{"formula": "MnTi4(PO4)6", "sg": "P-1", "xc": "ML-r2SCAN+U", "phonon free energy at 1000 K [meV/atom]": -143}
{"formula": "MoRuZn3", "sg": "R-3, #148", "xc": "ML-r2SCAN+U", "phonon free energy at 1000 K [meV/atom]": -388}
{"formula": "TbSbSe", "sg": "Pnma", "xc": "ML-DFT-r2SCAN", "phonon free energy at 1000 K [meV/atom]": -474}
{"formula": "GdBr2Cl", "sg": "C2/m", "xc": "ML-r2SCAN+rVV10", "phonon free energy at 1000 K [meV/atom]": -508}
{"formula": "CuO8Se2Sr", "sg": "P-1, #2", "xc": "ML-DFT-r2SCAN", "phonon free energy at 1000 K [meV/atom]": -233}
{"formula": "BaCo3Ge7Ni4", "sg": "P-42m, #111", "xc": "ML-DFT-r2SCAN", "phonon free energy at 1000 K [meV/atom]": -371}
{"formula": "ZnIrF6", "sg": "P-31c", "xc": "ML-DFT-r2SCAN", "phonon free energy at 1000 K [meV/atom]": -285}
{"formula": "Co3Mn6Ni9O34", "sg": "P-1, #2", "xc": "ML-r2SCAN+U+rVV10", "phonon free energy at 1000 K [meV/atom]": -153}